Estimates, from a fitted model

For each compound: ML-estimated fundamental band gap [electronvolts]; ML-estimated dielectric constant; ML-estimated Young modulus [gigapascals]; ML-estimated formation enthalpy [eV/atom]
Ag<sub>0.15</sub>Cu<sub>1.91</sub>Zn<sub>1.02</sub>Ge<sub>0.57</sub>Si<sub>0.41</sub>Se<sub>4</sub> (I-4, tetragonal): 1.6 11 73 -0.46
K<sub>6</sub>ZnTe<sub>3</sub>S<sub>10</sub>: 2.3 9 25.9 -0.84
Ga<sub>1.94</sub>Sn<sub>0.06</sub>O<sub>3</sub>: 5.0 12 216 -2.24
KV<sub>2</sub>Ni<sub>5</sub>ClO<sub>10</sub> (P-3, trigonal): 2.1 7.5 111 -1.77
KGaGe3Se8: 2.3 11 34.4 -0.60
Pt0.97S1.94Se0.06: 0.9 17 88 -0.36
BaAgSeF: 2.5 14 66 -2.23
SnGeO<sub>4</sub>: 4.0 14 291 -1.96